Estimates, from a fitted model

For each compound: ML-estimated band gap [eV]; ML-estimated mean atomic volume [Å³ per atom]
SrLiLuS3 3.66, 21.7
RbY2AsS7 2.48, 24.8
PrAgSe2O8 3.63, 14.20
Rb2PdBr4 (rubidium palladium bromide) 1.78, 37.0
Cu0.6596Li0.0204Ga0.64Ge0.35S2 2.34, 19.71
Li2SnSi3O9 6.19, 11.29
Ir0.12Bi3.88Si3O12 3.98, 14.28
As2CsFeO7 2.49, 15.39
Rb2PtI3Br3 1.39, 35.4
Sr3I3ClO8 3.47, 18.39
BiOI0.37Br0.63 1.91, 22.3
Na3Sb2Br9 2.70, 32.9
Ba2As0.38Bi1.62Se5 0.96, 30.7
MnAs3H12CN3O6 3.45, 10.70
Ga2SnPbSe6 (gallium tin lead selenide) 1.69, 27.1
SrSiH2O4 7.03, 10.93
Bi2Te1.25O0.75S 0.41, 26.2
AlHg5InTe8 (aluminum mercury indium telluride) 0.73, 32.5
Tl2Si0.92Ge0.08S3 2.36, 26.3
GeNiO3 3.77, 9.82
Tm2SO1.7Sb0.3 2.58, 17.26
Fe2TeS 0.69, 18.66
Ag2GeO2 1.72, 14.93
Rb2SrPbS4 2.29, 29.8
HoTiTa0.9Te0.1O6 3.53, 12.01
CsNdP4S12 2.95, 25.9
Rb2CdGe3Se8 2.24, 29.8
KCd4Al5Se12 (potassium cadmium aluminum selenide) 2.62, 26.3
La2.97Ce0.03RuBr3 (lanthanum cerium ruthenium bromide) 0.64, 31.8
Cd0.3Mg0.7Te (cadmium magnesium telluride) 2.72, 33.0
CoH6C4S5 2.66, 14.71
Li3As0.3Sb0.7S3 2.59, 19.56